These notes report only estimates from a machine-learned model of what the named methods would give, not calculations or measurements. Some random noise has been added.

Applied to a boron-on-silicon substitution adjacent to a tantalum-on-silicon substitution in β-silicon nitride (P6₃/m), ML-HSE06 gives the association energy (isolated defects minus complex) for neutral pair from neutral constituents as 4.41 eV.
Result for an interface between Ti3Cu4 (relaxed from COD 1525233) and SiGe (001) containing a single Mn interstitial (remark: an idealized interface), ML-r2SCAN level, interface segregation energy: -2.4 eV.
Next is Ru in an interstitial position complexed with Nb in an interstitial position in c-boron nitride, where ML-HSE06 puts the binding energy of the complex (neutral pair from neutral constituents, energy released on pairing) at about 1.5 eV.
The ML-HSE06 value of the capture energy (drop in energy on adding one neutral interstitial to the neutral cluster) for a complex of one vacancy and one Ge on adjoining lattice sites in silicon-I after capturing an extra Ti atom between lattice sites is 3.44 eV.
